ML-r²SCAN gives La2MnIr4As3 (P-4m2) an elastic constant C<sub>11</sub> of 241 GPa.
ML-r²SCAN predicts that Sc<sub>5</sub>Pd<sub>4</sub>Cu (No. 123) has an elastic constant C<sub>11</sub> of 167 GPa.